Estimates, from a fitted model

Columns: ML-estimated Debye temperature [K]; ML-estimated Hill shear modulus [GPa]; ML-estimated volume per atom [Å³ per atom]
F0.3H1.7: 187 2.19 10.8
Ta1.2Ru0.8: 316 99 16.2
ErMnB: 341 59 15.2
HfNiSb: 284 59 17.4
CuV2Se2.7S1.3: 276 34.2 17.8
RbScTe3Se8: 156 11.3 30
Na2CrMo(PO4)3 [P213]: 489 39.1 12.2
MoSb2: 301 65 22
CaCu1.86P1.9N0.1: 338 49.9 15.8
Mo6Ni6Si: 476 117 12.8
NdCu0.4Te1.6Se0.4 [Pbcm, no. 57]: 211 26.9 28
KRu2N2 [I4/mmm]: 322 42.3 15.4
AuSb1.47Sn0.53: 176 24.9 24
NO4Y: 434 34.8 11.8
Nd5Ir3I: 169 23.6 26
Ca0.95Eu0.05: 215 8.5 44
CeIr2P2: 305 76 16.9
LaGe1.58Ni2P0.42: 329 49.9 16.8
SrPPt: 259 38.9 22
La2Zr6Ni: 188 20.9 25
CeCu3Ru4O12: 475 76 10.4
Ag0.4Tl0.6: 102 8.0 24
P3PdZr4 [I4/mcm, no. 140]: 385 75 17.5
Ti2ZrCo2As4Pd2: 334 65 15.3